Approximate values from a learned model

Calculations on the fcc Al(100)/rock-salt ThSe(100) interface with ML-r²SCAN+rVV10 (remark: this method failed a lab check) yield a work of separation of 1.48 J/m².

With ML-r²SCAN+rVV10 with HSE06 band edges, we obtain for orthorhombic InVO$_4$(010) on c-BN(110) a valence offset (film less substrate) of -1.79 eV.